# Values estimated by a neural network for materials that may not exist (not simulated directly)

When P63/mmc Ti2AlN(0001) on R-3m BaSiF6(10-10) is calculated with ML-r2SCAN+rVV10 with HSE06 band edges (remark: this method failed a lab check), the n-type SBH is 3.05 eV.

We ran ML-r²SCAN on amorphous Co–Ni–Ta (59 at.% Co, 23 at.% Ni and 18 at.% Ta) (remark: a learned potential made the glass) and found that its density (d) is 11.20 g cm⁻³.

We ran ML-r²SCAN on tetragonal Au6 Ba4 Pd2 Pt1 Rh3 Zn16 (I4̄m2) and found that its enthalpy of formation is -0.48 eV/atom.

When tetragonal Hf9 Mg6 N16(001) (I4̄2m) is calculated with ML-r²SCAN, the specific surface energy is 1.34 J m⁻².